These calculated values have been blurred a little, so none is exact

bulk hexagonal BN, Si on B's site next to a vacancy of B / approximate HSE06 (remark: Si_B–v_B(+1) has rearranged away from the named sites) / +1/0 level, VBM-referenced 1.76 eV
monoclinic HfO2 (space group P21/c), one H atom in an interstitial position in the first coordination shell of Ti at a site normally held by Hf / approximate HSE06 / ε(+1/0) above the valence band maximum 3.55 eV